Crystal	Symmetry	Functional	Refractive index nc at 589 nm
KCoAg2WCl6F4	Pnma	ML-r²SCAN+U shifted to the HSE06 gap	1.9
Ti2NiMnO6	R3	ML-r²SCAN+U shifted to the HSE06 gap	2.3